# Estimates from a network trained on simulations for possibly hypothetical materials (not calculations)

ML-r2SCAN with HSE06's shift gives amorphous Si64Al17Sr12Ca7 oxynitride with 83% N (remark: a learned potential made the glass; this method failed a lab check) a predicted E_Tauc of 4.40 eV.

ML-r2SCAN+U predicts that NaSmCoWO6 [P21, No. 4] (T = 300 K) has a phonon thermal conductivity of the isotopically pure crystal of 3.6 W/m-K.

ML-r2SCAN gives SrCa2SnTe4 [I4/mmm] a CBM effective mass of 0.195 m₀.

ML-DD-RSH-CAM predicts that holmium replacing zinc in Zn2MoO4(TeO3) [P21, No. 4] (remark: further charges may be stable; 4f levels left out) has a (+1/0) level relative to the valence band maximum of 4.72 eV.

ML-r2SCAN gives Zr3Al3Sn2Pd2Ru4 [P4/nmm, No. 129] a ΔHf of -0.74 eV atom⁻¹.

an ML model of a dielectric-dependent hybrid + spin-orbit coupling predicts that the KTaO3/LaSc0.5Ga0.5O3 interface, pseudomorphic on GdScO3(001) (remark: this method failed a lab check) has a ΔEc (second layer relative to the first layer) of 2.94 eV.

ML-r2SCAN gives HfCuGe [P63/mmc, No. 194] a ΔHf of -0.50 eV atom⁻¹.

ML-r2SCAN predicts that Nb6NiRu [Pm-3] has a shear modulus μ of 88 GPa.

ML-DD-r2SCANH with spin-orbit coupling gives Cu2MgSnS4 [I-42m] a predicted band gap of 1.51 eV.

ML-HSE06 gives the (011) surface plane of CuSeO3 [P21/c, No. 14] (from the bulk band edges) an E_vac − E_VBM of 7.36 eV.

ML-r2SCAN+rVV10 with HSE06 band edges gives a film of chalcopyrite CaGeN2(100) on hexagonal MoSe2(0001) a ΔEv (film relative to the substrate) of -0.37 eV.

ML-r2SCAN+rVV10 predicts that the (0001) surface plane of SnSiO3 [R-3, No. 148] has an E_surf of 0.12 J m⁻².

ML-PBEsol gives Sc3MgC4 [Immm, No. 71] an incompressibility of 149 GPa.

ML-r2SCAN+rVV10 with HSE06 band edges gives the cubic ScPd3(110)/β-SiB3(100) interface (remark: this method failed a lab check) an Ec − EF at the interface of 0.97 eV.

ML-r2SCAN+rVV10 predicts that amorphous Ti29Hf54H17 at 2.522 g/cm³ (remark: a learned potential made the glass) has an E_form of 0.06 eV atom⁻¹.

ML-r2SCAN+rVV10 gives TiO2(112) (I41/amd) deposited on orthorhombic V2MoO8(100) (remark: this method failed a lab check) a W_sep of 1.39 J m⁻².

ML-r2SCAN predicts that Gd6PtO12 [R-3, No. 148] (remark: without LO-TO splitting) has a top zone-centre optical mode of 642 cm⁻¹.

ML-r2SCAN+rVV10 predicts that Pd(001) on a ζ-Fe2N-type V2C(110) substrate (remark: this method failed a lab check) has a W_sep of 4.61 J m⁻².

ML-r2SCAN+U gives RbBiCoCl6 [C2, No. 5] a ΔHf of -1.39 eV atom⁻¹.

ML-r2SCAN predicts that a single Au ↔ Pd site swap in Pd2AuH2 [I4/mmm, No. 139] (charge: 0) has a formation energy of a pair of neighbouring anti-site defects of 0.60 eV.

ML-r2SCAN gives crystalline Ni3Ir on amorphous HfO2 with 4.5 O/nm² between them (remark: a learned potential made the glass; this method failed a lab check) an EWF of 5.46 eV.

ML-r2SCAN+rVV10 gives ZrTi2S6 [P-31m, No. 162] (remark: without LO-TO splitting) a top zone-centre optical mode of 363 cm⁻¹.

ML-r2SCAN gives the (01-12) surface plane of ZrCu33Si3Pd6 [R3m, No. 160] a work function Φ of 4.65 eV.

ML-r2SCAN with HSE06 band edges predicts that magnesium replacing copper in Cu2ZnSnS4 [I-42m, No. 121] (remark: further charges may be stable) has a (+1/0) level relative to the valence band maximum of 1.11 eV.